## CoGe₂Hf₂Ru (space group Pmc2₁, No. 26)
ML-r²SCAN results
cohesive energy Ec including the spin-orbit interaction: 5.76 eV atom⁻¹